* Mn2TiS6(111) surface (C2/m): ML-r2SCAN+rVV10 VBM depth below vacuum 6.09 eV
* SrMn(BO3)2 (R-3): ML-HSE06 electronic dielectric constant 3.92
* Nb on BeTe(110): ML-r2SCAN interfacial energy σ 0.65 J/m^2
* TaC(100)/1L-MoTe2 contact: ML-r2SCAN+rVV10 with HSE06 band edges (remark: this method failed a lab check) electron barrier height 0.27 eV
* Sc3Os/amorphous SiO2: ML-r2SCAN (remark: a learned potential made the glass) unrelaxed W_sep 2.99 J/m^2
* ScZn on Si(111): ML-r2SCAN interfacial energy σ -0.02 J/m^2
* C15H19BrN2OS (P-1): ML-r2SCAN+rVV10 ΔEf -0.11 eV per atom
* CaGeS3(010) surface (P-1): ML-RPBE E_ads of CO (RPBE) -0.20 eV
* La4CoC (P2/m), (001) surface: ML-r2SCAN adsorption energy E_ads of H at the r2SCAN level -0.89 eV
* In impurity in Ag at T = 550 K: ML-r2SCAN free energy of solute segregation to grain boundaries -0.13 eV
* La6MgNi2 (Immm): ML-r2SCAN shear modulus μ 12.8 GPa
* RbTlCdCl6 (P312): ML-r2SCAN+rVV10, quasi-harmonic to first order αV/3 at room temperature (r2SCAN) 24.3 ppm/K
* Mg2Nb2Zn2O9 (C2/c): ML-r2SCAN electronic dielectric constant 4.14
* junction between β-AlInxGa1−xO3 (x = 0.25) and β-Al0.75In0.5Ga0.75O3, coherently strained to (010)-oriented β-AlGaO3: an ML model of a dielectric-dependent hybrid + SOC (remark: this method failed a lab check) conduction band step from β-AlIn0.25Ga0.75O3 to β-Al0.75In0.5Ga0.75O3 -0.75 eV
* CaYCu2Pd2 (P6/mmm), (21-31) surface: ML-r2SCAN surface energy σ 1.15 J/m^2
* Al4ZrMn (C2): ML-r2SCAN estimated Eg 0.00 eV
* LaZn/Ge(110) Schottky contact: ML-r2SCAN interfacial energy σ -1.49 J/m^2
* junction between PbZrO3 and BiScO3, coherently strained to (001)-oriented BaSn0.75Ge0.25O3: an ML model of a dielectric-dependent hybrid + SOC (remark: this method failed a lab check) valence band step from BiScO3 to PbZrO3 0.12 eV
* TaV2Rh (Ama2): ML-r2SCAN free-carrier plasma frequency 3.49 eV
* MgMo2O7 (P-1): ML-r2SCAN static k value 8.1
* PtGe2P2(010) surface (P21/c): ML-r2SCAN E_vac − EF 5.02 eV
* Y5ScN6 (C2/m): ML-r2SCAN+rVV10 estimated Eg 0.49 eV
* La2WO6 (P42/mnm): ML-PBEsol+U electronic dielectric constant 4.78
* Cu2CdGeSe2S2 (C2), F on Se's site, in the growth that favours it most: ML-r2SCAN with HSE06 band edges (remark: further charges may be stable) formation energy for EF in the middle of the band gap 1.19 eV